Machine-learning estimates, not calculations

Task: estimate the ML-estimated r2SCAN+rVV10 result for P21/c NdSe2(100) on F-43m InAs(100).
Answer: work of interfacial separation 0.8 J/m2

Q: What does ML-estimated r2SCAN+rVV10 give for a NiSi2(110) [Fm-3m]/SnTe(110) [Fm-3m] stack (remark: this method failed a lab check: work of separation)?
A: The work of interfacial separation is 0.8 J/m2.

Task: estimate the ML-estimated r2SCAN+rVV10 result for a La(100) [Fm-3m]/Li2CeP2(0001) [P-3m1] stack (remark: this method failed a lab check: work of separation).
Answer: work of interfacial separation 1.7 J/m2

Q: What does ML-estimated r2SCAN+rVV10 give for a ZrPtGe(100) [Pnma]/Nb2GaC(0001) [P63/mmc] stack?
A: The work of interfacial separation is 4.1 J/m2.

Task: estimate the ML-estimated r2SCAN+rVV10 result for a Nb3B2(100) [P4/mbm]/InGaSb2(100) [P-4m2] [zincblende (110)] stack (remark: this method failed a lab check: work of separation).
Answer: work of interfacial separation 2.6 J/m2

Q: What does ML-estimated r2SCAN+rVV10 give for Pd(001) on top of PdSi(111) (remark: this method has passed no lab check, and failed one on pairs that react)?
A: The work of separation (WoS) is 4.1 J/m2.

Task: estimate the ML-estimated r2SCAN+rVV10 result for a Hf5Si3(10-10) [P63/mcm]/B6As(10-11) [R-3m] stack (remark: this method failed a lab check: work of separation).
Answer: work of interfacial separation 4.4 J/m2

Task: estimate the ML-estimated r2SCAN+rVV10 result for a Ti4O5(101) [I4/m]/PrH2(111) [Fm-3m] stack.
Answer: work of interfacial separation 2.3 J/m2

Q: What does ML-estimated r2SCAN+rVV10 give for an YbIn(110) [Pm-3m]/IrSb3(110) [Im-3] stack (remark: this method failed a lab check: work of separation)?
A: The work of interfacial separation is 2 J/m2.

Task: estimate the ML-estimated r2SCAN+rVV10 result for P63mc GaN(0001)A on Pbam Ca2SnO4(010).
Answer: work of interfacial separation 2.5 J/m2

Task: estimate the ML-estimated r2SCAN+rVV10 result for Fd-3m LaPt2(110) on Fm-3m Rh2P(110).
Answer: work of interfacial separation 3 J/m2

Q: What does ML-estimated r2SCAN+rVV10 give for a PrOI(001) [P4/nmm]/BiSe2(100) [C2/m] stack?
A: The work of interfacial separation is 0.3 J/m2.

Task: estimate the ML-estimated r2SCAN+rVV10 result for a VB(001) [Cmcm]/MoB2(10-11) [R-3m] stack.
Answer: work of interfacial separation 5 J/m2

Task: estimate the ML-estimated r2SCAN+rVV10 result for F-43m ScNiSb(110) on C2/m BiSe2(100).
Answer: work of interfacial separation 2.2 J/m2

Task: estimate the ML-estimated r2SCAN+rVV10 result for Re(0001) on top of MgAl2O4(001) (remark: this method failed a lab check: a work of adhesion's change between two substrates).
Answer: work of separation (WoS) 0.9 J/m2

Task: estimate the ML-estimated r2SCAN+rVV10 result for P6/mmm TiB2(10-11) on R-3m RbPrSe2(10-11) (remark: this method failed a lab check: work of separation).
Answer: work of interfacial separation 0.8 J/m2

Q: What does ML-estimated r2SCAN+rVV10 give for P21212 Pd7Se4(110) on Pnma BaCO3(001) (remark: this method failed a lab check: work of separation)?
A: The work of interfacial separation is 0.7 J/m2.

Q: What does ML-estimated r2SCAN+rVV10 give for a PdAs2(110) [Pa-3]/InGaAs2(112) [P-4m2] [zincblende (110)] stack (remark: this method failed a lab check: work of separation)?
A: The work of interfacial separation is 1.3 J/m2.

Q: What does ML-estimated r2SCAN+rVV10 give for a Cd(0001) [P63/mmc]/ZnSb(001) [Pbca] stack (remark: this method failed a lab check: work of separation)?
A: The work of interfacial separation is 0.6 J/m2.

Task: estimate the ML-estimated r2SCAN+rVV10 result for a NbPd3(101) [I4/mmm]/WP2(010) [Cmc21] stack.
Answer: work of interfacial separation 3.9 J/m2

Task: estimate the ML-estimated r2SCAN+rVV10 result for Pm-3m VTc(110) on Fm-3m Pd(110).
Answer: work of interfacial separation 4.5 J/m2

Q: What does ML-estimated r2SCAN+rVV10 give for a Mo2GaC(10-10) [P63/mmc]/CdTe(110) [F-43m] stack (remark: this method failed a lab check: work of separation)?
A: The work of interfacial separation is 0.7 J/m2.

Q: What does ML-estimated r2SCAN+rVV10 give for a ZrO2(111) [Fm-3m]/Bi2O2Se(112) [I4/mmm] stack?
A: The work of interfacial separation is 0.5 J/m2.

Q: What does ML-estimated r2SCAN+rVV10 give for a Ni2Si(001) [Pnma]/Y4C5(010) [Pbam] stack?
A: The work of interfacial separation is 3.5 J/m2.

Q: What does ML-estimated r2SCAN+rVV10 give for NiAl(110) on NbSi2(0001) (C40 structure) (remark: this method has passed no lab check, and failed one on pairs that react)?
A: The work of separation (WoS) is 3.5 J/m2.

Q: What does ML-estimated r2SCAN+rVV10 give for Ni(111) on top of C54-structured TiSi2(111) (remark: this method has passed no lab check, and failed one on pairs that react)?
A: The work of separation (WoS) is 3.9 J/m2.

Q: What does ML-estimated r2SCAN+rVV10 give for a ScSi(010) [Cmcm]/YMg(110) [Pm-3m] stack?
A: The work of interfacial separation is 1.8 J/m2.

Task: estimate the ML-estimated r2SCAN+rVV10 result for a SrMg2As2(10-11) [P-3m1]/LuNiSb(110) [F-43m] stack.
Answer: work of interfacial separation 1 J/m2

Q: What does ML-estimated r2SCAN+rVV10 give for F-43m HfPdSn(110) on Fm-3m NiO(100)?
A: The work of interfacial separation is 1.3 J/m2.

Q: What does ML-estimated r2SCAN+rVV10 give for a V6C5(0001) [P3112]/AlTi4N3(0001) [P63/mmc] stack?
A: The work of interfacial separation is 6.6 J/m2.

Q: What does ML-estimated r2SCAN+rVV10 give for Fm-3m Ir2P(110) on I-42m Ag2ZnSnS4(001) (remark: this method failed a lab check: work of separation)?
A: The work of interfacial separation is 1.6 J/m2.

Task: estimate the ML-estimated r2SCAN+rVV10 result for F-43m ScPtSb(110) on F-43m ZnTe(100).
Answer: work of interfacial separation 1 J/m2